Predictions of a model fitted to DFT for known or invented materials:

ML-DFT-r2SCAN predicts that Y$_{2}$Na$_{2}$SeS$_{3}$ (space group Cm) has a vib. free energy (100 K) of 28.6 meV per atom.
ML-r2SCAN+rVV10 with HSE06 band edges gives praseodymium niobate (22-1) [C2/c] grown on YCuS$_{2}$(100) [Pnma] (remark: 4f levels left out) a ΔE$_{c}$ (PrNbO$_{4}$ relative to YCuS$_{2}$) of -0.11 eV.
ML-DFT-r2SCAN gives Ru$_{5}$GaGe$_{4}$ (space group P4/mmm) a maximum Drude plasma frequency of 6.20 eV.
ML-DFT-r2SCAN predicts that melt-quenched amorphous iron-zirconium-silicon-phosphorus (59 at.% Fe, 3 at.% Zr, 30 at.% Si and 8 at.% P) (remark: a learned potential made the glass) has an average bond distance of 2.563 angstrom.